Within ML-r2SCAN+rVV10 with HSE06 band edges, the cubic CsF(100)/α-CaF2(111) interface is found to have a valence band offset ΔE_v (positive if lower in CaF2) of 1.5 eV.

Within ML-r2SCAN+rVV10 with HSE06 band edges, the tetragonal AgAlS2(101)/grossite CaAl4O7(100) interface is found to have a valence band offset ΔE_v (positive if lower in CaAl4O7) of 1.9 eV.

the cubic MgTe2(100)/tetragonal PtS(101) interface was studied in ML-r2SCAN+rVV10 with HSE06 band edges, where its valence band offset ΔE_v (positive if lower in PtS) equals 0.1 eV.

F-43m ZnSe(110) on P63/mmc AgAlO2(10-10), fit 2 was studied in ML-r2SCAN+rVV10 with HSE06 band edges, where its valence band offset ΔE_v (positive if lower in AgAlO2) equals 1.0 eV.

the zinc-blende AgI(111)A/cubic SrTiO3(110) interface was studied in ML-r2SCAN+rVV10 with HSE06 band edges, where its valence band offset ΔE_v (positive if lower in SrTiO3) equals 1.6 eV.

Within ML-r2SCAN+rVV10 with HSE06 band edges, the cubic CuBr(110)/cubic CdS(110) interface is found to have a valence band offset ΔE_v (positive if lower in CdS) of 1.0 eV.

the rhombohedral CaSnF6(01-12)/cubic K2Pt(111) interface was studied in ML-r2SCAN+rVV10 with HSE06 band edges, where its valence band offset ΔE_v (positive if lower in K2Pt) equals -7.1 eV.

Within ML-r2SCAN+rVV10 with HSE06 band edges, the cubic ZnTe(110)/tetragonal SnO2(100) interface is found to have a valence band offset ΔE_v (positive if lower in SnO2) of 3.0 eV.